# Properties predicted by machine learning for known or invented materials (not first-principles results)

At the ML-r2SCAN with HSE06 band edges level, silicon replacing gallium in Ba2Ga6O11 (Pnnm) (remark: further charges may be stable) shows a transition level above valence band (+1/0) of 4.53 eV.
According to ML-r2SCAN meta-GGA, Cu2CdSnO4 (P2/m) has a bulk modulus of 133 GPa.
According to ML-r2SCAN meta-GGA, Ba3Ta4Al7 (C2/m) has a formation energy of -0.07 eV per atom.
At the ML-r2SCAN+rVV10 level, 2L-TaNiTe5 (remark: this method failed a lab check) shows a work of separation of 0.347 J/m².